A pair of Ba_Sr and Sr_Ba antisite defects in SrBa₂As₂ in P-3m1 (charge: 0) was studied in ML-r2SCAN+rVV10, where its energy to exchange two nearby atoms equals 0.08 eV.
The (210) facet of Al₄MgBaCSe₆ in F-43m (from the bulk band edges) was studied in ML-r2SCAN meta-GGA, where its ionization potential equals 5.78 eV.